Neural-network predictions

formula & symmetry & theory & result \\
\hline
VAlGa & Cmmm & ML-r2SCAN meta-GGA & absorption cross section per unit volume of a small sphere in water from 700 to 1350 nm 4.24 μm²/μm³ \\
vanadium(V) oxide & Cc & ML-r2SCAN+U shifted to the HSE06 gap & refractive index for 589 nm light polarised parallel to the c-axis 2.28 \\